Predictions of a model fitted to DFT for real and hypothetical materials (not calculations).

We ran ML-r²SCAN on KNaCaNbAs3 (space group Pnma) (remark: without LO-TO splitting) and found that its highest phonon wavenumber at q = 0 (without LO–TO splitting) is 334 cm^-1.